# ML estimates (not first-principles results)

| formula | space group | theory | remark | result |
|---|---|---|---|---|
| NaSbTeO | P-1 | ML-r2SCAN+rVV10 | - | electron band mass 0.34 mₑ |
| ScNiSi on GaN(10-10) | - | ML-r2SCAN with HSE06 band edges | this method failed a lab check | Φ_Bn 1.01 eV |
| a-Zr-W-Sb (37 at.% W and 20 at.% Sb, balance Zr) | - | ML-r2SCAN with HSE06's shift | a learned potential made the glass; this method failed a lab check | predicted Tauc bandgap E_g 2.58 eV |
| tetragonal Ti5Te4(110) with a cubic BaF2(111) overlayer | - | ML-r2SCAN+rVV10 | this method failed a lab check | work of separation 0.55 J m⁻² |
| SrRu2O4 | I41/amd | ML-DFT-r2SCAN | - | average linear thermal expansivity at room temperature 5.8 ppm/K |
| Ti(10-11)–ML Bi2Te3 interface | - | ML-r2SCAN+rVV10 with HSE06 band edges | this method failed a lab check | Φ_Bn -0.61 eV |
| a-Cu-La (39 at.% La, balance Cu) | - | ML-DFT-r2SCAN | a learned potential made the glass | per-atom formation energy -0.12 eV/atom |
| orthorhombic LaSc3Fe9B7Pd4 | No. 71 | ML-DFT-r2SCAN | - | intraband plasma frequency 2.20 eV |